These calculated values have been blurred a little, so none is exact

| compound | space group | system | theory | remark | result |
|---|---|---|---|---|---|
| monoclinic ZrO2 | - | Ge occupying one Zr site directly beside substitutional C on the O site | approximate HSE06 | - | +4/+2 charge-state transition energy above the VBM 2.16 eV |
| 2H-MoS2 | - | N on the S sublattice next to the Mo monovacancy | approximate HSE06 | the host may rearrange around N_S–v_Mo(-2); the host may rearrange around N_S–v_Mo(-3); N_S–v_Mo(-3) may not be converged; N_S–v_Mo can rearrange into a lower defect | -2/-3 level, VBM-referenced 1.29 eV |
| zinc-blende GaAs | F-43m | Cu in place of one Ga atom paired with Si in place of one As atom | approximate HSE06 | Cu_Ga–Si_As can rearrange into a lower defect | (-2/-3) level measured from the valence band maximum 1.11 eV |
| polar orthorhombic HfO2 | Pca21 | Mg at a Hf site next to substitutional Mg on the Hf sublattice | approximate HSE06 | the host may rearrange around Mg_Hf–Mg_Hf(0) | 0/-2 ionization level above the VBM 1.33 eV |
| α-quartz SiO2 | - | substitutional Al on the Si site adjacent to a single S atom replacing O | approximate HSE06 | - | ε(+2/+1) above the valence band maximum 1.2 eV |
| bulk 2H-WSe2 | - | P substituting for Se paired with a Re_W substitution | approximate HSE06 | at or just beyond a band edge in HSE06 | E(0/-1) − E_VBM 1.42 eV |
| 4H-SiC | P63mc | Ge_Si substitution paired with an O atom at an interstitial site | approximate HSE06 | at or just beyond a band edge in HSE06 | (+2/+1) level measured from the valence band maximum 0.02 eV |
| zinc-blende GaSb | F-43m | complex of a missing Sb atom and a H interstitial | approximate HSE06 | v_Sb–H_i can rearrange into a lower defect | +2/0 level relative to the VBM 0.31 eV |
| beta-Ga2O3 | C2/m | nearest-neighbor pair of Zn at a Ga site and Li on the Ga site | approximate HSE06 | the host may rearrange around Li_Ga–Zn_Ga(+1) | transition level above valence band (+1/0) 1.32 eV |
| bixbyite Y2O3 | - | Al on Y's site next to Ca on Y's site | approximate HSE06 | the host may rearrange around Al_Y–Ca_Y(+1) | energy of the +1/0 transition above the valence band top 0.64 eV |
| β-Si3N4 | - | Hf_Si substitution beside B substituting for Si | approximate HSE06 | some electrons of B_Si–Hf_Si(-2) may be the host's own; some electrons of B_Si–Hf_Si(-3) may be the host's own | location of ε(-2/-3) above the valence band edge 6.27 eV |
| hexagonal GeO2 | - | aluminum replacing a germanium atom paired with phosphorus on the germanium site | approximate HSE06 | - | transition level above valence band (+1/0) 1.29 eV |
| diamond-cubic Ge | - | complex of nitrogen in place of one germanium atom and substitutional tin on the germanium sublattice | approximate HSE06 | - | 0/-1 ionization level above the VBM 0.43 eV |
| wurtzite AlN | - | interstitial N | approximate HSE06 | - | transition level above valence band (+3/+2) -0.08 eV |
| wurtzite GaN | P63mc | 1NN complex of the Ga interstitial with Zn occupying one Ga site | approximate HSE06 | Zn_Ga–Ga_i(+2) has rearranged away from the named sites; Zn_Ga–Ga_i(0) has rearranged away from the named sites | transition level above valence band (+2/0) 3.59 eV |
| Hf0.5Zr0.5O2 in hafnia's polar orthorhombic form, with Hf and Zr in alternate (001) planes | - | interstitial H next to interstitial O | approximate HSE06 | - | transition level above valence band (+1/-1) 2.07 eV |
| diamond cubic Si | Fd-3m | As_Si-P_Si pair | approximate HSE06 | - | thermodynamic +2/+1 level above the valence band 1.09 eV |
| rutile SnO2 | P42/mnm | zinc on the tin site beside fluorine in place of one oxygen atom | approximate HSE06 | - | transition level above valence band (0/-1) 1.27 eV |
| crystalline InGaZnO4, with Ga and Zn ordered in rows | - | Si occupying one Ga site with the N-on-O substitution as its nearest neighbour | approximate HSE06 | - | transition level above valence band (+1/0) 1.44 eV |
| bulk hexagonal BN | - | complex of an extra H atom between lattice sites and one Si atom in place of a host B atom at nearest-neighbour separation | approximate HSE06 | - | +2/0 ionization level above the VBM 1.22 eV |
| sapphire (Al2O3) | - | Ca at an Al site paired with Ca at an Al site | approximate HSE06 | - | ε(-1/-2) above the valence band maximum 1.63 eV |
| wurtzite ZnO | P63mc | aluminum at a zinc site paired with a nitrogen atom occupying an oxygen site | approximate HSE06 | - | +1/0 ionization level above the VBM 0.34 eV |
| cuprite Cu2O | - | magnesium in place of one copper atom beside chlorine at an oxygen site | approximate HSE06 | Cl_O–Mg_Cu can rearrange into a lower defect | +2/+1 level, VBM-referenced 1.11 eV |
| fluorite CaF2 | - | complex of the O-on-F substitution and Na occupying one Ca site at nearest-neighbour separation | approximate HSE06 | - | ε(-1/-2) referenced to the valence band edge 5.11 eV |